Surrogate-model predictions for known or invented materials (not calculations)

BaPbCr2O5 in No. 29 by ML-r2SCAN+U and HSE06 -> static dielectric constant 17.8
Ca2SnO4 in I41/acd, (112) surface by ML-DFT (r2SCAN) -> ionization potential (IP) 5.07 eV
Fd-3m CoAl2O4(100) on a Pm-3m ScF3(100) substrate by ML-r2SCAN+rVV10 with HSE06 band edges -> valence band offset Ev(CoAl2O4) − Ev(ScF3) 3.91 eV
LiInAs2O7 in No. 5 by ML-DFT (r2SCAN) -> E_f -1.67 eV atom⁻¹